Estimated by a model fitted to DFT

[ML-predicted HSE06] 4H-SiC, Zn_{Si}-O_{i} (remark: shallow levels aren't counted): (-1/-2) level relative to the valence band maximum = 2.06 eV
[ML-estimated HSE06] monoclinic HfO2 (space group P2_1/c), Ag_{Hf}-Cr_{i} (remark: shallow levels aren't counted): (-2/-3) level relative to the valence band maximum = 4.63 eV
[estimated HSE06] corundum (Al2O3), Ag_{Al}-C_{Al} (remark: shallow levels aren't counted): (+2/+1) level's depth below the conduction band minimum = 7.67 eV